Estimates from a network trained on simulations for real and hypothetical materials (not first-principles results)

compound	space group	method	optical dielectric constant (imaginary part, 633 nm)
BaAlZr2	Cmcm	ML-r2SCAN+rVV10	18.3